{"formula": "trigonal HfRuIrSn", "sg": "P3m1", "xc": "ML-hybrid DFT (HSE06)", "predicted band gap [eV]": 0.00}
{"formula": "C26H26N2S4", "sg": "P1", "xc": "ML-hybrid DFT (HSE06)", "predicted band gap [eV]": 3.30}
{"formula": "Rb3YTe3", "sg": "C2/m", "xc": "ML-hybrid DFT (HSE06)", "predicted band gap [eV]": 2.83}
{"formula": "tetragonal Be2TiNbO6", "sg": "P4/mmm", "xc": "ML-hybrid DFT (HSE06)", "predicted band gap [eV]": 0.36}
{"formula": "rhombohedral Ca4Al2Si2O11", "sg": "R-3c", "xc": "ML-hybrid DFT (HSE06)", "predicted band gap [eV]": 6.57}
{"formula": "Li3KBa2F9", "sg": "P-3m1", "xc": "ML-hybrid DFT (HSE06)", "predicted band gap [eV]": 0.00}
{"formula": "monoclinic Cs2YScSe4", "sg": "P2/m", "xc": "ML-hybrid DFT (HSE06)", "predicted band gap [eV]": 2.33}
{"formula": "trigonal K2GdScS4", "sg": "P-3m1", "xc": "ML-hybrid DFT (HSE06)", "predicted band gap [eV]": 3.04}
{"formula": "monoclinic BaLaAlO4", "sg": "C2/m", "xc": "ML-DD-RSH-CAM with spin-orbit coupling", "predicted band gap [eV]": 6.84}
{"formula": "ZrMg2O8", "sg": "C2/c", "xc": "ML-hybrid DFT (HSE06)", "predicted band gap [eV]": 4.82}
{"formula": "Sr3LaC6F7", "sg": "P-6m2", "xc": "ML-hybrid DFT (HSE06)", "predicted band gap [eV]": 0.62}
{"formula": "triclinic Mn2Ga7Ni8RuF56", "sg": "P-1", "xc": "ML-hybrid DFT (HSE06)", "predicted band gap [eV]": 1.82}
{"formula": "tetragonal CsPtBi2", "sg": "P4/nmm", "xc": "ML-hybrid DFT (HSE06)", "predicted band gap [eV]": 0.00}
{"formula": "Ti4Cr3SnMoSe16", "sg": "Pm", "xc": "ML-hybrid DFT (HSE06)", "predicted band gap [eV]": 0.05}
{"formula": "monoclinic K7NaNb2Ir2O15", "sg": "C2/c", "xc": "ML-hybrid DFT (HSE06)", "predicted band gap [eV]": 2.10}
{"formula": "Co3IrSb4S4", "sg": "R3m", "xc": "ML-hybrid DFT (HSE06)", "predicted band gap [eV]": 0.86}
{"formula": "monoclinic CsSbGeO4", "sg": "P21/m", "xc": "ML-hybrid DFT (HSE06)", "predicted band gap [eV]": 4.57}
{"formula": "monoclinic C5H12BrNO", "sg": "P21/m", "xc": "ML-hybrid DFT (HSE06)", "predicted band gap [eV]": 6.47}
{"formula": "CuHS2", "sg": "Pca21", "xc": "ML-hybrid DFT (HSE06)", "predicted band gap [eV]": 1.38}
{"formula": "C6H15BaO13P3", "sg": "P-1", "xc": "ML-hybrid DFT (HSE06)", "predicted band gap [eV]": 6.00}
{"formula": "monoclinic Li2HfGeSe4", "sg": "Cm", "xc": "ML-hybrid DFT (HSE06)", "predicted band gap [eV]": 1.08}
{"formula": "NaSF5", "sg": "Pnma", "xc": "ML-hybrid DFT (HSE06)", "predicted band gap [eV]": 6.87}
{"formula": "cubic Pt3O7", "sg": "Im-3m", "xc": "ML-hybrid DFT (HSE06)", "predicted band gap [eV]": 0.00}
{"formula": "rhombohedral Zr3Tl5Bi3O13", "sg": "R3", "xc": "ML-hybrid DFT (HSE06)", "predicted band gap [eV]": 2.84}
{"formula": "cubic Si19C4", "sg": "P-43n", "xc": "an ML model of an optimally tuned hybrid", "predicted band gap [eV]": 0.66}
{"formula": "W3Se2", "sg": "Pnma", "xc": "ML-hybrid DFT (HSE06)", "predicted band gap [eV]": 0.00}
{"formula": "CeOsSi", "sg": "P4/nmm", "xc": "ML-hybrid DFT (HSE06)", "predicted band gap [eV]": 0.00}
{"formula": "monoclinic Na2Cr2SbSe6", "sg": "C2/m", "xc": "ML-hybrid DFT (HSE06)", "predicted band gap [eV]": 0.18}
{"formula": "orthorhombic K2CdGeSe4", "sg": "Cmc21", "xc": "ML-hybrid DFT (HSE06)", "predicted band gap [eV]": 2.47}
{"formula": "orthorhombic Ag2Ge3Sb12TeS22", "sg": "Pmn21", "xc": "ML-hybrid DFT (HSE06)", "predicted band gap [eV]": 1.58}
{"formula": "monoclinic Sr2LaSbO6", "sg": "P21/c", "xc": "ML-GW (G0W0 from r²SCAN)", "predicted band gap [eV]": 6.30}
{"formula": "B18H10CuCl4O4", "sg": "P-1", "xc": "ML-hybrid DFT (HSE06)", "predicted band gap [eV]": 2.97}